These calculated values have been blurred a little, so none is exact.

The approximate r²SCAN value of the migration energy for two-dimensional diffusion in the (1 1 0) plane for interstitial F diffusion in tetragonal SrTiO3 (I4/mcm, no. 140, -1 charge state) is about 0.82 eV.
In the case of Mn migration by the vacancy mechanism in Nb (Im-3m, bcc, on Nb's site, paired with a vacancy of Nb), the Em (3D) from approximate r²SCAN is 0.82 eV.
For reference, the approximate r²SCAN barrier to migration along, but not necessarily only along, [1 0 -1] for P migration by the interstitial mechanism in ZnTe (F-43m, zinc-blende, charge -1) (remark: The final single points moved r2SCAN's barrier by -0.15 eV, so it depends on the k-points, or on which electronic state a run finds) is about 0.00 eV.
The predicted barrier to migration along, but not necessarily only along, [1 2 0] for diffusion of the As_Si-V_Si complex in 4H-SiC (P6_3mc, no. 186, +1 charge state) (remark: The program warned of excitonic_instability at the lowest form or on the highest hop, so an electronic state may not be the lowest; At the highest saddle the closed shell isn't the lowest electronic state; If the spin changes on the way, to 2 unpaired electrons, the barrier in r2SCAN could be as low as 5.51 eV), using approximate r²SCAN, is about 6.49 eV.
Modelling interstitial He diffusion in rock salt ZrN (Fm-3m, no. 225) with approximate r²SCAN, one finds that the Em (3D) is 0.67 eV.
If you need the barrier to migration in the [0 1 0] direction for C migration by the vacancy mechanism in HfO2 (P21/c, monoclinic, on O's site, paired with a vacancy of O, charge 0), approximate r²SCAN gives 2.81 eV.
Here the Em (3D) for interstitial Mg diffusion in ordered zinc blende SiGe (F-43m, no. 216, +2 charge state) is given by approximate HSE06 as 1.00 eV.
Approximate r²SCAN puts the barrier to migration in the [0 0 1] direction for interstitial Mg diffusion in α-quartz SiO2 (P3_221, no. 154, +2 charge state) at 0.26 eV.
Result for diffusion of the Sc_Zn-V_Zn complex in zinc blende ZnSe (F-43m, no. 216, -1 charge state), approximate HSE06 level, Em (3D): 1.18 eV.
Note that the approximate r²SCAN migration energy for two-dimensional diffusion in the (0 0 1) plane for diffusion of the Cu_Ti-V_Ti complex in hcp Ti (P6_3/mmc, no. 194) is 0.7 eV.
Applied to diffusion of the W_Hf-V_Hf complex in monoclinic HfO2 (P2_1/c, no. 14, -2 charge state) (remark: The r2SCAN search in the smaller supercell gave a path whose top lies 0.2 eV above this path's highest saddle in that same cell), approximate r²SCAN gives the barrier to migration in the [0 0 1] direction as about 3.13 eV.
Within approximate HSE06, the Em (3D) for Si migration by the vacancy mechanism in ZnTe (F-43m, zinc-blende, on Zn's site, paired with a vacancy of Zn, charge 0) comes to 2.03 eV.
Approximate r²SCAN puts the Em (3D) for Al migration by the vacancy mechanism in Pt (Fm-3m, fcc, on Pt's site, paired with a vacancy of Pt) at 1.1 eV.
Result for interstitial F diffusion in diamond-cubic Si (Fd-3m, no. 227, -1 charge state), approximate r²SCAN level, Em (3D): about 0.8 eV.
Approximate HSE06 puts the Em (3D) for interstitial La diffusion in zinc blende GaP (F-43m, no. 216, +3 charge state) at 0.76 eV.
Turning to diffusion of the Si_B-V_B complex in zinc blende BAs (F-43m, no. 216, -2 charge state), the approximate HSE06 Em (3D) amounts to about 3.7 eV.
In the approximate r²SCAN description of interstitial H diffusion in tetragonal ZrO2 (P4_2/nmc, no. 137, +1 charge state), the Em (3D) is 0.44 eV.
Approximate r²SCAN | interstitial B diffusion in diamond-cubic Ge (Fd-3m, no. 227, +1 charge state) | Em (3D) | 0.8 eV
